Surrogate-model predictions for materials that may not exist (not simulated directly).

face-centered cubic gold, dilute solid solution of cobalt by ML-DFT (r2SCAN) => heat of solution from its element 0.64 eV
tin (No. 141), dilute solid solution of zirconium by ML-DFT (r2SCAN) => heat of solution from its element 0.24 eV
thallium antimony sulfide (No. 166), neutral thallium vacancy defect, Tl-rich regime by ML-r²SCAN+rVV10 => formation energy 0.73 eV
melt-quenched amorphous Ge9Sb10Te81 by ML-r²SCAN+rVV10 (remark: a learned potential made the glass) => Young's modulus 20.0 GPa
monolayer MoTe2 on Pt(111) by ML-r²SCAN+rVV10 with HSE06 band edges (remark: this method failed a lab check) => electron barrier 0.85 eV
ScGeNbO6 (No. 225) by ML-DFT (r2SCAN) => shear modulus 127 GPa
Cu3ZrO5 (No. 2) by ML-r²SCAN, quasi-harmonic to first order => mean linear thermal expansion at 300 K by r2SCAN 7.9 10⁻⁶/K
potassium tetrachlorostannate(II) (No. 123) by ML-r²SCAN+rVV10 => hole mass 0.81 m_e
BaZrSnAs2O10 (No. 62) by ML-r²SCAN, without spin-orbit coupling, averaged at 300 K, over all directions => mean hole mass 5.5 mₑ
melt-quenched amorphous (SiO2)0.842(Al2O3)0.093(GeO2)0.066 by ML-r²SCAN with HSE06's shift (remark: a learned potential made the glass; this method failed a lab check) => estimated Tauc gap 6.18 eV
Rh2CrGa(100) surface (No. 123) by ML-DFT (r2SCAN) => work function 4.21 eV
amorphous Hf50Ti26La24 oxide by ML-r²SCAN with HSE06's shift (remark: a learned potential made the glass; this method failed a lab check) => estimated Tauc gap 4.48 eV
W (111)/ML PdS2 by ML-r²SCAN+rVV10 => unrelaxed work of separation 5.79 J/m²
LaPd2In (P63/mmc), (0001) surface by ML-DFT (r2SCAN) => work function 2.35 eV
melt-quenched amorphous As33Te42S25 by ML-r²SCAN+rVV10 (remark: a learned potential made the glass) => Young's modulus 17.9 GPa
LaCuBi2(101) surface (No. 129) by ML-r²SCAN+rVV10 => surface energy 0.86 J/m²